Neural-network predictions for real and hypothetical materials (not simulated directly):

Q: What does ML-r2SCAN give for ThO2 (space group Fdd2, No. 43)?
A: The electronic permittivity is 4.5.

Task: estimate the ML-HSE06 result for CsRb2SbO4 (space group R-3).
Answer: predicted band gap 4.2 eV